ML-r²SCAN with hybrid band edges predicts that amorphous Si0.8Al0.2O1.38N0.35 on 4H-SiC (remark: a learned potential made the glass; this method failed a lab check) has an electron injection barrier of 2.3 eV. ML-r²SCAN with hybrid band edges gives the a-Ta0.9Sc0.1O2.4/Si interface (remark: a learned potential made the glass; this method failed a lab check) an electron injection barrier of 0.7 eV. ML-r²SCAN with hybrid band edges gives amorphous Be0.8Si0.2O1.2 on Si (remark: a learned potential made the glass; this method failed a lab check) an electron injection barrier of 2.6 eV. ML-r²SCAN with hybrid band edges gives the a-La0.5Si0.5O1.27N0.32/AlGaAs2 interface (remark: a learned potential made the glass; this method failed a lab check) an electron injection barrier of 1.7 eV. ML-r²SCAN with hybrid band edges predicts that the a-Nb0.6Tm0.4O2.1/1L-MoS2 interface (remark: a learned potential made the glass; this method failed a lab check; 4f levels left out) has an electron injection barrier of 1.2 eV. ML-r²SCAN with hybrid band edges predicts that the a-Si0.6Al0.4O1.8/GaSb interface (remark: a learned potential made the glass; this method failed a lab check) has an electron injection barrier of 3.6 eV. ML-r²SCAN with hybrid band edges gives the a-Sc0.8Nb0.2O1.7/4H-SiC interface (remark: a learned potential made the glass; this method failed a lab check) an electron injection barrier of 0.1 eV. ML-r²SCAN with hybrid band edges predicts that the a-La0.8Si0.2O1.6/InP interface (remark: a learned potential made the glass; this method failed a lab check) has an electron injection barrier of 2.9 eV.